To the reader: each result here is what a machine-learned model estimates the named functional would give, not a calculation or measurement. Some random noise has been added.

Result for a dopant-vacancy complex of composition BN3V in silicon, ML-HSE06 level, cluster binding energy (isolated neutral vacancy and dopants minus the neutral cluster): 8.3 eV.
Evaluating the separation energy per unit area (after relaxation, impurity kept on the side that minimizes the energy) for Cu(001) deposited over Cl at a dose of 1.1e15 cm^-2 on valentinite-type Sb2O3(100) (remark: not checked against measurements) with ML-r2SCAN gives about 0.4 J/m2.
Turning to one Na atom adsorbed on the sheet and Ba on the W sublattice on neighbouring sites in monolayer WSe2, the ML-HSE06 pair binding strength (energy by which the neutral pair lies below its separate neutral constituents) amounts to 2.2 eV.
Here the incremental binding energy (separate cluster and interstitial minus the combined complex, all neutral) for the C3V cluster in germanium with an extra Cr atom between lattice sites attached is given by ML-HSE06 as about 4.55 eV.
For a system consisting of the Sr(111)/anti-CdI2-type Ta2C(01-11) stack with 10.8 atoms of Cr per square nanometre between the layers (remark: not checked against measurements), the ML-r2SCAN film-substrate work of separation (including relaxation, with the impurity remaining on the surface where it is more stable) is 1.97 J/m2.
Modelling a defect pair in Si (Fd-3m) with the Sn-on-Si substitution next to In occupying one Si site with ML-HSE06, one finds that the pair binding strength (energy by which the neutral pair lies below its separate neutral constituents) is 0.2 eV.
For hexagonal La2O3 containing the Pd_La substitutional defect and substitutional Bi on the O site as nearest neighbours (remark: all defects neutral), ML-HSE06 gives the defect-defect binding energy as about 2.8 eV.
The ML-HSE06 number for the capture energy (drop in energy on adding one neutral interstitial to the neutral cluster) of the defect in silicon made by adding an interstitial S atom to a dopant-vacancy complex of composition In2V is about 5.1 eV.
Entry for an extra Na atom between lattice sites sitting between the Pt2Ge film and the Ge(001) surface (remark: an idealized interface): ML-r2SCAN best-site segregation energy = -1.0 eV.
The value we adopt for the ML-r2SCAN relaxed film-substrate work of separation of Ru(0001) deposited over H at 9.4 atoms per nm² on CuAl2-type Ni2B(101) (remark: not checked against measurements) is 2.8 J/m².
